Estimates, from a fitted model

Columns: ML-estimated average atomic volume [Å³]; ML-estimated formation enthalpy [eV/atom]
SnMn2Na2Se6 is 25.9 -0.80
H2CuMnV2O8 is 11.10 -1.87
CaLaTiO4 is 13.12 -3.50
Rb3.95Ag0.05SiTe4 is 41.9 -0.99
HgNa2Ge2S6 is 24.0 -0.69
YSi3W is 16.59 -0.54
VNbMn2GeO9 is 12.22 -2.37
Zn3KAs3H4O12F2 is 11.69 -1.68